Learned estimates of DFT results for known or invented materials:

With ML-r²SCAN, we obtain for Pt2AgSi in Cmcm, orthorhombic a resistivity times mean free path along worst axis of 20 ×10⁻¹⁶ Ω m².

Calculations on La3Y3Co2Si6Pd2 in Cmcm with ML-r²SCAN yield a colour CIELAB (L*) of 73.

Calculations on ZrAu4In in C2/m with ML-r²SCAN yield an absorption of a small sphere in water (700 to 1350 nm) of 4.0 μm²/μm³.

Calculations on YIrAl11 in C2/m with ML-r²SCAN yield a size of the spin polarisation at Fermi level of 3 %.

Calculations on Ni3TeO6 (nickel orthotellurate) in R3, rhombohedral with ML-HSE yield a predicted band gap with spin-orbit coupling of 3.4 eV.

Calculations on Y5Sb3Te2O21 in P321, trigonal with ML-r2SCAN + SOC yield a r2SCAN gap with the coupling of 3.6 eV.

With ML-r²SCAN, we obtain for La6Zn2Ni6Ag in P21/c, monoclinic a states at the Fermi level of 0.71 per eV per atom.

Calculations on Sr2PbGe2OS6 in P-421m, tetragonal (at 300 K) with ML-r²SCAN yield a median free path (heat carriers) of 17 nm.